Estimated by a model fitted to DFT

According to estimated DFT-HSE06, the manganese–copper complex (Mn_Hf–Cu_i) in monoclinic HfO2 [No. 14] has a pair binding energy (Mn_Hf^{0} + Cu_i^{2+} ⇌ (Mn_Hf-Cu_i)^{2+}, positive means attraction) of 0.62 eV.